README: all listed values are machine-learned estimates of what the stated method would give and should not be cited as calculations or measurements. Some random noise has been added.

ML-predicted r²SCAN dopant segregation energy (best interface site relative to the semiconductor interior, negative if the interface is preferred) for NbO on Si(111) with an interstitial Al atom at the interface (remark: an idealized interface): about -3.07 eV.
Result for Br on O's site next to interstitial Hf in β-Ga2O3 (C2/m), ML-predicted HSE06 level, E_b for neutral pair from neutral constituents (> 0 is attractive): -1.84 eV.
Within ML-predicted r²SCAN, the work of separation after relaxation for Pd(001) in contact with Sr-terminated SrSnO₃(010) across an interface containing 4.6e14 atoms/cm² of N (remark: not checked against measurements) comes to 0.58 J m⁻².
Method: ML-predicted r2SCAN+rVV10; property: interfacial work of separation; structure: C49-type TiSi₂(111) covered first with 2.9 atoms/nm² of O and then with Al₃Sc(111) (remark: this method has passed no lab check, and failed one on pairs that react); value: 1.4 J m⁻².
Within ML-predicted r²SCAN, the relaxed work of adhesion for the Sn(100)/YF₃(010) interface with B at a coverage of 1.17 ML (remark: not checked against measurements) comes to 0.1 J m⁻².
In the ML-predicted r²SCAN description of substitutional B at the buried interface of Hf₃Si₂-covered Si(001) (remark: an idealized interface), the interfacial dopant segregation energy is about -1.30 eV.
We consider the Pb(111)/Zr-terminated Zr₂SnC(0001) boundary decorated with Ti at a dose of 7.3e14 cm^-2 (remark: this method has passed no lab check, and failed one on pairs that react), for which the ML-predicted r2SCAN+rVV10 relaxed work of separation (cost per unit area of detaching the film, with the impurity on the more favourable face) is 3.3 J m⁻².
If you need the binding energy (positive if they attract) (between neutral defects) for Si on Hf's site next to interstitial Ni in HfO2 (Pca21), ML-predicted HSE06 gives 2.3 eV.
At the ML-predicted r²SCAN level, the segregation energy (energy change on moving the dopant from inside the semiconductor to its most stable interface site) for the YGe/Si(111) interface with one Li atom in an interstitial position (remark: an idealized interface) is -0.49 eV.
